Machine-learning estimates, not calculations

Task: estimate the ML-estimated r2SCAN+rVV10 result for YRh2(111) [Fd-3m] on a NbSb2(10-1) [C2/m] substrate.
Answer: W_sep 2.57 J/m^2

Q: What does ML-estimated r2SCAN+rVV10 give for Pm-3n Nb3Ge(100) on Pnma Ni2Si(001)?
A: The W_sep is 4.42 J/m^2.

Task: estimate the ML-estimated r2SCAN+rVV10 result for I41/amd YSi2(001) on R32 Ni3S2(10-11).
Answer: W_sep 2.18 J/m^2

Q: What does ML-estimated r2SCAN+rVV10 give for SrPd2(100) [Fd-3m] on a Sr4As2O(001) [I4/mmm] substrate (remark: this method failed a lab check: work of separation)?
A: The W_sep is 1.36 J/m^2.

Q: What does ML-estimated r2SCAN+rVV10 give for NiS(02-21) [R3m] on a SiGe(110) [F-43m] substrate (remark: this method failed a lab check: work of separation)?
A: The W_sep is 1.86 J/m^2.

Q: What does ML-estimated r2SCAN+rVV10 give for TiAlN2(110) [P4/mmm] [rock salt (100)] on an YSe(100) [Fm-3m] substrate?
A: The W_sep is 0.84 J/m^2.

Q: What does ML-estimated r2SCAN+rVV10 give for LaSn3(110) [Pm-3m] on a Zr2InN(10-10) [P63/mmc] substrate?
A: The W_sep is 1.73 J/m^2.

Q: What does ML-estimated r2SCAN+rVV10 give for AlB2(0001) [P6/mmm] on a ZnSiN2(100) [Pna21] substrate (remark: this method failed a lab check: work of separation)?
A: The W_sep is 2.26 J/m^2.

Q: What does ML-estimated r2SCAN+rVV10 give for Nb3Pt(110) [Pm-3n] on an AlInAs2(112) [P-4m2] [zincblende (110)] substrate (remark: this method failed a lab check: work of separation)?
A: The W_sep is 2.81 J/m^2.

Task: estimate the ML-estimated r2SCAN+rVV10 result for ScAs(100) [Fm-3m] on a PtGe2(110) [Pnnm] substrate.
Answer: W_sep 1 J/m^2

Q: What does ML-estimated r2SCAN+rVV10 give for FeRh(111) [Pm-3m] on a ZrO2(101) [P42/nmc] substrate (remark: this method failed a lab check: work of separation)?
A: The W_sep is 1.78 J/m^2.

Q: What does ML-estimated r2SCAN+rVV10 give for I4/mcm Ba3SiO5(110) on Cmc21 K2Se3(010)?
A: The W_sep is 0.92 J/m^2.

Q: What does ML-estimated r2SCAN+rVV10 give for Cu(111) [Fm-3m] on a RuAl(110) [Pm-3m] substrate?
A: The W_sep is 3.7 J/m^2.

Task: estimate the ML-estimated r2SCAN+rVV10 result for ScAlCO(10-11) [R-3m] on a BN(0001) [P63/mmc] substrate.
Answer: W_sep 0.44 J/m^2

Task: estimate the ML-estimated r2SCAN+rVV10 result for V3B2(100) [P4/mbm] on a Pt2Te3(0001) [R-3m] substrate.
Answer: W_sep 1.93 J/m^2

Q: What does ML-estimated r2SCAN+rVV10 give for MoTe2(001) [P21/m] on a MgSiAs2(110) [I-42d] substrate (remark: this method failed a lab check: work of separation)?
A: The W_sep is 0.23 J/m^2.